Machine-learning estimates, not calculations

| crystal | case | theory | remark | +1/0 charge-state transition energy above the VBM [eV] |
|---|---|---|---|---|
| θ-Al2O3 | Cu_Al substitution next to substitutional Na on the Al sublattice | ML-HSE06 | shallow levels aren't counted | 0.34 |